LiFeRh4Zn6 intermetallic in C2/m, no. 12 by ML-r2SCAN meta-GGA → ΔH_f -0.37 eV/atom